1. Mg2Bi4Se7S (P-1): ML-r²SCAN E_form -0.73 eV atom⁻¹
2. NaAu3In6 (R-3m): ML-r²SCAN E_form -0.24 eV atom⁻¹